Estimates, from a fitted model

# ML-estimated shear sound velocity [km/s]; ML-estimated Debye temperature [K]
In3Ag7Se7S: 1.4 160
chromium(II,III) oxide (Cr3O4): 4.4 670
Sr5Lu0.7Au1.3O8: 2.8 350
Ba0.92Ni4Sb2.48Sn9.52: 2.3 250
SbCuSeO: 2.1 270
Cu0.77Ag0.23InTe2: 1.8 190
K2Rb3Tl2Cl11: 1.4 140
CuI2: 1.3 130
BaErCuSe3: 2.1 220
Gd6Zr3Al3HC3: 3.0 330
Zr6FeAs2: 3.1 350
Ba0.92Ni4Sb8.4Sn3.6: 2.4 260
TiGa2: 3.3 430
SmGa (P4/mmm): 2.5 270
CsGa2S3 (Cmcm): 1.9 190
VI7Br2: 1.1 100
CeKTeSe: 1.9 190
TbMgAgP2: 2.8 320
Mg2Ge0.3Si0.7: 4.5 540
AlGeSe3: 2.0 220
Pr0.81Nd0.09Fe4Sb12: 2.7 300
NaPbF3: 1.9 250
Rb0.6Cs0.4Br: 1.4 140
Zn2HfH2O5 (Imm2): 2.5 350
Sm2CdBr8: 1.4 150
YAgS2: 2.1 240
Rb2Zn2GeO5: 2.4 320
K8Zn13.83Cu4.17Sb28: 1.9 210
Ni0.8Pd0.2 (Fm-3m): 2.8 400
Ag2S0.97Se0.03 (P21/c): 1.1 150
Sr2CdSb2: 2.0 210
Rb2Ag2ZrS4: 1.9 200